Machine-learning estimates, not calculations

With ML-predicted r²SCAN+rVV10, we obtain for cubic Rb2PtCl6(100)/half-Heusler LiZnN(100) a separation work of 0.84 J m⁻².
Calculations on trigonal ZrTe2(0001)/cubic LaMg2(111) with ML-predicted r²SCAN+rVV10 yield a separation work of 1.33 J m⁻².
Calculations on rhombohedral Al2O3(0001)/γ-AgI(111)B with ML-predicted r²SCAN+rVV10 yield a separation work of 0.42 J m⁻².
With ML-predicted r²SCAN+rVV10, we obtain for α-Ti3SiC2(0001)/orthorhombic SrCaSn(100) (remark: this method failed a lab check: work of separation) a separation work of 1.88 J m⁻².
With ML-predicted r²SCAN+rVV10, we obtain for tetragonal PdS(001)/matlockite-type PbBrF(001) a separation work of 0.33 J m⁻².
With ML-predicted r²SCAN+rVV10, we obtain for trigonal Ti3O(0001)/hexagonal Mo2GaC(0001) a separation work of 5.73 J m⁻².
Calculations on hexagonal NbN(10-10)/cubic Ho2O3(110) with ML-predicted r²SCAN+rVV10 (remark: this method failed a lab check: work of separation) yield a separation work of 1.41 J m⁻².
With ML-predicted r²SCAN+rVV10, we obtain for tetragonal FePt(001)/orthorhombic ScGe(010) a separation work of 3.85 J m⁻².
Calculations on B2 TiTc(111)/α-Pa(110) with ML-predicted r²SCAN+rVV10 yield a separation work of 5.28 J m⁻².
Calculations on hexagonal Pt2B(0001)/cubic CdS(110) with ML-predicted r²SCAN+rVV10 (remark: this method failed a lab check: work of separation) yield a separation work of 1.59 J m⁻².
With ML-predicted r²SCAN+rVV10, we obtain for Fm-3m ScS(100) on P-4m2 AlGaAs2(100) [zincblende (110)] (remark: this method failed a lab check: work of separation) a separation work of 0.73 J m⁻².
Calculations on tetragonal Zr2Ni(110)/orthorhombic Ni3B(010) with ML-predicted r²SCAN+rVV10 yield a separation work of 5.44 J m⁻².